At the ML-r2SCAN level, W6Ir3Hf12O10 (P4/mmm) shows a Drude plasma energy ħΩ_p of 3.27 eV. At the ML-r2SCAN level, Au8Pt5ZrBa2 (P-1) shows a Drude plasma energy ħΩ_p of 3.10 eV. According to ML-r2SCAN, In7Ni2La3 (Cmmm) has a Drude plasma energy ħΩ_p of 3.36 eV. According to ML-r2SCAN, Sr3Ag7Hf2 (R-3m) has a Drude plasma energy ħΩ_p of 2.81 eV. According to ML-r2SCAN, Ni2MgP4 (Fddd) has a Drude plasma energy ħΩ_p of 3.19 eV. According to ML-r²SCAN+rVV10, La4OTeS2 (P2/m) has a Drude plasma energy ħΩ_p of 2.29 eV. According to ML-r2SCAN, Ni17Ga5NbBaSb4 (Cm) has a Drude plasma energy ħΩ_p of 2.25 eV. At the ML-r2SCAN level, Sc6SnAs3Bi2 (C2/m) shows a Drude plasma energy ħΩ_p of 2.84 eV. At the ML-r2SCAN level, PdMg5YLa6 (Immm) shows a Drude plasma energy ħΩ_p of 2.34 eV. According to ML-r2SCAN, Ta4Au3V4 (C2/m) has a Drude plasma energy ħΩ_p of 2.46 eV. At the ML-r²SCAN, from the Fermi surface level, Co2FeGa (Fm-3m) shows an average plasma frequency of 5.93 eV. At the ML-r2SCAN level, Y2Rh2Zn (C2/c) shows a Drude plasma energy ħΩ_p of 2.79 eV. At the ML-r2SCAN level, GaNiMg2Ba (P4/mmm) shows a Drude plasma energy ħΩ_p of 2.96 eV. At the ML-r2SCAN level, Ga2Ni2Ca (I4/mmm) shows a Drude plasma energy ħΩ_p of 5.27 eV. According to ML-r2SCAN, MoZrO2 (P63/mmc) has a Drude plasma energy ħΩ_p of 4.08 eV. At the ML-r2SCAN level, Hf3Mg9In8Tc4 (P4/mmm) shows a Drude plasma energy ħΩ_p of 3.19 eV. At the ML-r²SCAN, from the Fermi surface level, AuAs (P63/mmc) shows an average plasma frequency of 7.40 eV. According to ML-r2SCAN, PdHg3Cu6Zn6Ti2 (P3m1) has a Drude plasma energy ħΩ_p of 3.84 eV. According to ML-r2SCAN, Ga2Ag4Ca (I4/mmm) has a Drude plasma energy ħΩ_p of 5.74 eV. According to ML-r2SCAN, TaSi (C2/m) has a Drude plasma energy ħΩ_p of 3.58 eV. At the ML-r²SCAN, from the Fermi surface level, Ti6OF (P-31c) shows an average plasma frequency of 1.75 eV. According to ML-r2SCAN, MnTaGe2 (F-43m) has a Drude plasma energy ħΩ_p of 3.00 eV. At the ML-r2SCAN level, Ru8Sn8Fe7Cr8Nb (P4mm) shows a Drude plasma energy ħΩ_p of 1.90 eV. At the ML-r2SCAN level, Ta2NbGd2 (C2/m) shows a Drude plasma energy ħΩ_p of 2.85 eV. According to ML-r2SCAN, Y3Sc9Sb24Ru4 (C2/m) has a Drude plasma energy ħΩ_p of 2.59 eV. According to ML-r2SCAN, SnTi2Hf3 (Cmmm) has a Drude plasma frequency calculated with r2SCAN of 2.04 eV. At the ML-r2SCAN level, RhY6Ge2 (P-62m) shows a Drude plasma energy ħΩ_p of 1.97 eV. According to ML-r2SCAN, Rh6Mo5Zr (Cmmm) has a Drude plasma energy ħΩ_p of 6.09 eV. At the ML-r2SCAN level, PbHf2B (P63/mmc) shows a Drude plasma energy ħΩ_p of 4.57 eV. According to ML-r2SCAN, NiCoY4B4 (P4/mbm) has a Drude plasma energy ħΩ_p of 2.38 eV. At the ML-r2SCAN level, Ir3V (I4/mmm) shows a Drude plasma energy ħΩ_p of 5.53 eV. According to ML-r2SCAN, AgPt5Fe4 (P4/mmm) has a Drude plasma frequency calculated with r2SCAN of 6.39 eV.